Estimated by a model fitted to DFT

compound  case  functional  result
diamond cubic Si  interstitial Cu next to interstitial Li  estimated HSE06  E_B (neutral) 0.41 eV
zinc-blende GaAs  one Li atom in an interstitial position directly beside a single As atom replacing Ga  estimated HSE06  binding energy (positive if they attract) (As_Ga(0) + Li_i(+1) + 2 e⁻ → As_Ga–Li_i(-1)) 0.37 eV